## Na3Li3AmGe3Br24 in F222
ML-r2SCAN+rVV10 results
hole effective mass mh*: 5.0 m0

## Tl3Y3ThS8 in R-3m
ML-r2SCAN+rVV10 results
hole effective mass mh*: 0.49 m0

## La3Ga2Bi5F30 in Cmc21
ML-r2SCAN results
hole effective mass mh*: 7.2 m0

## Mg3ZnV8O16 in C2
ML-r2SCAN+U results
hole effective mass mh*: 8.4 m0

## Cu2P2S7 in C2/m
ML-r2SCAN results
hole effective mass mh*: 1.68 m0

## Bi5Ga3I12 in R-3c
ML-r2SCAN+rVV10 results
hole effective mass mh*: 4.3 m0

## CrB6H16 in P-1
ML-r2SCAN+rVV10 results
hole effective mass mh*: 10.1 m0

## KLiInF5 in C2/c
ML-r2SCAN results
hole effective mass mh*: 12.2 m0